Machine-learning estimates for known or invented materials (not first-principles results).

NaHgReO4 (Cmcm), Na on the Hg site (Na_Hg), in the growth that favours it most / ML-r2SCAN with HSE06 band edges (remark: further charges may be stable) / formation energy with Fermi level in mid gap 0.6 eV
Ge/Zn0.875Mg0.125S0.3125Se0.6875 on Zn0.875Cd0.125Se(001) / ML-HSE06 + SOC (remark: this method failed a lab check) / electron barrier from the first layer into the second 0.2 eV
Cs2Rb2P2O7 (C2/m) / ML-r2SCAN and HSE06 / static dielectric constant 7
Ti3Ir on 3C-SiC(001) / ML-r2SCAN / interface energy 1.2 J/m²